- Ni3MoO6 (R3): ML-r2SCAN+U effective hole mass for density of states calculations 8.4 m₀
- rhombohedral Y2GaZn16 (R3m): ML-r²SCAN elastic tensor component C33 189 GPa
- triclinic C16H18CdN12O2S2 (P-1): ML-r2SCAN + spin-orbit coupling energy separation of the spin-split conduction bands 0.0 meV
- orthorhombic Zn2V2O7 (Fdd2): ML-PBEsol+U largest longitudinal piezoelectric charge coefficient 10.6 pC/N
- orthorhombic Sr2VO3N (Pnma), (101) facet, from the bulk band edges: ML-r²SCAN CBM depth below vacuum 1.53 eV
- orthorhombic Pd5Al3 (Cmmm): ML-r²SCAN imaginary part of the dielectric constant due to interband transitions at 1 eV 32.1
- orthorhombic B4Ag4Si2Te9 (Pbam): ML-r²SCAN atomization energy per atom 3.47 eV/atom
- hexagonal GdCoB3MoO9 (P-6m2): ML-r2SCAN+U atomic volume 10.3 Å3/atom
- orthorhombic GeS (001) with a cubic GaP (110) overlayer, fit 2: ML-r2SCAN+rVV10 with HSE06 band edges conduction band offset E_c(film) − E_c(substrate) 0.34 eV
- monoclinic Ca3RhAg (P2_1/m): ML-r²SCAN hyperbolic window width 0.000 eV
- GdY2TlBr4O4 (P4mm): ML-HSE predicted smallest direct gap 2.53 eV
- face-centered cubic Ag (111) on an orthorhombic CaH2 (100) substrate: ML-r2SCAN+rVV10 with HSE06 band edges (remark: this method failed a lab check) φ_Bp 2.77 eV
- orthorhombic ZnMnCu4 (Pmmm): ML-r²SCAN total magnetic moment per atom 0.001 Bohr magnetons per atom
- rhombohedral NiGeO3 (R-3): ML-r2SCAN+U+rVV10 energy separation between the two highest valence bands 0.004 eV
- monoclinic Ba3Au2P4 (C2/m): ML-r2SCAN+rVV10 Re ε_r at 633 nm wavelength 6.0
- rhombohedral LaAlO3 (01-12)/tetragonal CuInS2 (110) junction: ML-r2SCAN+rVV10 interface dipole barrier -2.50 eV